Properties predicted by machine learning for materials that may not exist (not calculations)

ML-r2SCAN meta-GGA gives Sc2Mg2PdLa2Zn (space group P-4m2) a lowest plasmon of 12 eV. ML-r2SCAN meta-GGA gives Hf4CoPd5Sn4 (space group P-42m, tetragonal) a lowest plasmon of 14 eV. ML-r2SCAN meta-GGA predicts that YHf3Ir2 (space group Fd-3m, cubic) has a lowest plasmon of 15 eV. ML-r2SCAN meta-GGA gives La4LiIn5 (space group P4/mmm, tetragonal) a lowest plasmon of 11 eV. ML-r2SCAN meta-GGA gives Ag4SnLi2 (space group C2/m, monoclinic) a lowest plasmon of 9 eV. ML-r2SCAN meta-GGA predicts that YV4As12 (space group Im-3, cubic) has a lowest plasmon of 19 eV. ML-r2SCAN meta-GGA gives Ba2YScTe2Au2 (space group P4/nmm, tetragonal) a lowest plasmon of 11 eV. ML-r2SCAN meta-GGA predicts that Ti3V4Co2Mo3S20 (space group I4/mmm, tetragonal) has a lowest plasmon of 22 eV. ML-r2SCAN meta-GGA predicts that ScTaC2 (space group Pnma, orthorhombic) has a lowest plasmon of 19 eV. ML-r2SCAN meta-GGA gives Ba2Ni5Ag4 (space group Fmmm, orthorhombic) a lowest plasmon of 8 eV. ML-r2SCAN meta-GGA gives Sr2PtB3Al4 (space group P-4m2) a lowest plasmon of 14 eV. ML-r2SCAN meta-GGA predicts that SrCaGa (space group Pnma, orthorhombic) has a lowest plasmon of 10 eV. ML-r2SCAN meta-GGA predicts that SrCa2Mg2Ga2 (space group Cmmm) has a lowest plasmon of 11 eV. ML-r2SCAN meta-GGA predicts that Ti2Co2Zn3 (space group I4mm, tetragonal) has a lowest plasmon of 15 eV. ML-r2SCAN meta-GGA gives LaSi2B (space group P6222) a lowest plasmon of 15 eV. ML-r2SCAN meta-GGA predicts that Ba2SrOsO6 (space group Fm-3m, cubic) has a lowest plasmon of 1 eV. ML-r2SCAN meta-GGA gives YRh2GaGe (space group I4mm, tetragonal) a lowest plasmon of 15 eV. ML-r2SCAN meta-GGA predicts that In8Pb2Se (space group C2/m, monoclinic) has a lowest plasmon of 11 eV. ML-r2SCAN meta-GGA predicts that YMg2Rh2 (space group P-62m, hexagonal) has a lowest plasmon of 10 eV. ML-r2SCAN meta-GGA predicts that CaRh6SiF3 (space group P-6m2, hexagonal) has a lowest plasmon of 14 eV. ML-r2SCAN meta-GGA predicts that MgRuIr2In4 (space group R-3m) has a lowest plasmon of 14 eV. ML-r2SCAN meta-GGA gives Sr4Mn4NiPd3 (space group P6_3/mmc, hexagonal) a lowest plasmon of 9 eV. ML-r2SCAN meta-GGA gives Sr2Ru (space group Fm-3m, cubic) a lowest plasmon of 6 eV. ML-r2SCAN meta-GGA predicts that Sr13Ni4Sb3P2 (space group P63/mcm) has a lowest plasmon of 10 eV. ML-r2SCAN meta-GGA predicts that Ru2NiSi (space group I4/mmm, tetragonal) has a lowest plasmon of 22 eV. ML-r2SCAN meta-GGA predicts that BaMgCuGa2 (space group I-4m2, tetragonal) has a lowest plasmon of 11 eV. ML-r2SCAN meta-GGA predicts that La2Mg3Ag (space group Pmm2, orthorhombic) has a lowest plasmon of 11 eV. ML-r2SCAN meta-GGA predicts that LaSc2Zn2 (space group P4/mbm, tetragonal) has a lowest plasmon of 13 eV. ML-r2SCAN meta-GGA gives AlCo9Re6Au2 (space group Imm2, orthorhombic) a lowest plasmon of 19 eV. ML-r2SCAN meta-GGA gives V2MnNiIr2Al2 (space group P-4m2, tetragonal) a lowest plasmon of 20 eV. ML-r2SCAN meta-GGA predicts that P3Pd4Ga2 (space group C2/m) has a lowest plasmon of 17 eV. ML-r2SCAN meta-GGA predicts that Ca6AlS8 (space group Fm-3m, cubic) has a lowest plasmon of 2 eV.